Rough figures, taken from calculations and perturbed at random

When the Ta–Zr complex (TaHf–ZrHf) in ferroelectric orthorhombic HfO$_{2}$ is calculated with approximate HSE06 hybrid DFT (remark: some electrons of Ta_Hf–Zr_Hf(-4) may be the host's own), the (-4/-3) thermodynamic transition level above the valence band edge is 5.21 eV. We ran approximate HSE06 hybrid DFT on C on O's site next to C on O's site in α-Al2O3 (space group R-3c) (remark: a level of C_O–C_O may be missing) and found that its (-1/0) thermodynamic transition level above the valence band edge is 5.32 eV.